Every entry in this file is a machine-learned estimate of what the listed functional would return, not a calculated or measured result. Some random noise has been added.

The ML-HSE06 functional places the binding energy (> 0 is attractive) for neutral pair from neutral constituents for the vacancy-hydrogen pair (V_{Zn}–Hᵢ) in cubic ZnSe at 3.5 eV.
ML-HSE06 puts the E_b (neutral pair from neutral constituents, positive means attraction) for a cadmium substitutional on boron neighboring an oxygen substitutional on arsenic in zincblende boron arsenide at 2.94 eV.
Our ML-HSE06 estimate of the association energy (positive means attraction) for neutral pair from neutral constituents for Cl on F's site next to interstitial Pt in CaF2 (Fm-3m) is 1.1 eV.
For the interfacial segregation energy of interstitial manganese at the Y₃Si₅ (AlB2 type with ordered vacancies)/SiGe(110) interface (remark: an idealized interface), ML-r²SCAN yields -1.7 eV.
ML-r²SCAN | the Cr(110)/NbN(110) boundary decorated with a sheet density of 7.3e14 silicon atoms per cm² (remark: not checked against measurements) | relaxed work of separation (impurity left on the energetically preferred surface) | 2.82 J m⁻²
Turning to the TiN(001)-on-Ti-terminated Ti₃AlC₂(0001) interface carrying sulfur at an areal density of 11.3 nm^-2 (remark: this method has passed no lab check, and failed one on pairs that react), the ML-r2SCAN+rVV10 interfacial work of separation (both surfaces relaxed, impurity retained by the one that binds it more strongly) amounts to 1.4 J m⁻².
For reference, the ML-HSE06 binding energy (positive if they attract) (between neutral defects) for Se on Sb's site next to Te on Sb's site in zinc-blende GaSb (F-43m) is about 0.39 eV.
